Wherever a method is named below, the value is a machine-learned estimate of what it would give, not a calculation or measurement. Some random noise has been added.

The estimated r²SCAN+rVV10 number for the relaxed work of separation of Sn(100) on C-terminated WC(0001) with S at a coverage of 0.35 ML trapped beneath the film (remark: this method has passed no lab check, and failed one on pairs that react) is about 1.4 J/m^2.
Within estimated r²SCAN, the relaxed separation work for the CoAl(110)/Mo-terminated Mo₃Si(001) interface after the addition of H at an areal density of 4.2 nm^-2 (remark: not checked against measurements) comes to 2.7 J/m^2.
In this work, the film-substrate work of separation (including relaxation, with the impurity remaining on the surface where it is more stable) for the Nb(110)-on-HfN(110) interface carrying 5.8e14 Zr atoms per square centimetre (remark: this method has passed no lab check, and failed one on pairs that react) at the estimated r²SCAN+rVV10 level is 3.4 J/m^2.
Checked the estimated r²SCAN relaxed work of separation (cost per unit area of detaching the film, with the impurity on the more favourable face) for a layer of Ru(0001) on a substrate of MoO₂(100) with an amount of N equivalent to 1/2 ML sandwiched between them (remark: not checked against measurements) and got 1.5 J/m^2.
For a system consisting of the Bi(0001)/Ti₂N(111) stack with 5.5e14 P atoms per square centimetre between the layers (remark: this method has passed no lab check, and failed one on pairs that react), the estimated r²SCAN+rVV10 relaxed work of separation (cost per unit area of detaching the film, with the impurity on the more favourable face) is about 0.32 J/m^2.
The estimated r²SCAN result for the work of adhesion (energy per area to part the interface into relaxed surfaces, leaving the impurity where the energy is lower) of the Zn(0001)/C-terminated WC(0001) stack with H at a dose of 3.9e14 cm^-2 between the layers (remark: not checked against measurements) is 2.3 J/m^2.
Note that the estimated r²SCAN+rVV10 film-substrate work of separation (including relaxation, with the impurity remaining on the surface where it is more stable) for the In(101)-on-TaN-terminated Ta₂N(1̄21̄1) interface carrying 3.9e14 atoms/cm² of O (remark: this method has passed no lab check, and failed one on pairs that react) is about 1.4 J/m^2.
Within the estimated r²SCAN+rVV10 approximation, the work of separation (relaxed separated slabs minus the joined interface, per unit area, with the impurity on its preferred side) for the In(101)/MgF₂(110) stack with 11.1 B atoms per square nanometre between the layers (remark: this method failed a lab check: a work of adhesion's change between two substrates) takes the value 0.28 J/m^2.
